Neural-network predictions for materials that may not exist (not simulated directly).

[ML-HSE06, on the structure from r2SCAN+rVV10] Cd3Bi6O11 [P-3m1, trigonal]: optical dielectric constant ε∞ calculated with HSE06 = 5.7